Machine-learning estimates, not calculations

crystal, space group, system, functional, remark, result
bixbyite In2O3, -, substitutional Na on the In site directly beside a single F interstitial, ML-HSE06, shallow levels aren't counted, energy of the 0/-1 transition below the conduction band bottom 1.64 eV
3C-SiC, -, Ru on C's site next to interstitial Fe, ML-HSE06, shallow levels aren't counted, transition level below conduction band (+1/0) 0.29 eV
wurtzite ZnO, P63mc, nearest-neighbor pair of a Na interstitial and Ti substituting for Zn, ML-predicted HSE06, shallow levels aren't counted, E_C − ε(+2/+1) 0.21 eV
wurtzite GaN, -, F on the N site paired with a Be_i interstitial, ML-estimated HSE06, shallow levels aren't counted, depth of the +4/+2 level below the CBM 1.77 eV
monoclinic HfO2, P21/c, N_O substitution beside arsenic on the oxygen site, ML-HSE06, shallow levels aren't counted, distance of the +2/+1 level below the conduction band 3 eV
HfZrO4, Pc, "In on the Hf sublattice immediately neighbouring the F-on-O substitution, an ordered alloy", ML-HSE06, shallow levels aren't counted, CBM-referenced depth of ε(+1/0) 5.14 eV
monoclinic ZrO2, P21/c, single Si atom replacing Zr as a nearest neighbour of one As atom in place of a host Zr atom, surrogate HSE06, shallow levels aren't counted, CBM-referenced depth of ε(-1/-3) 0.69 eV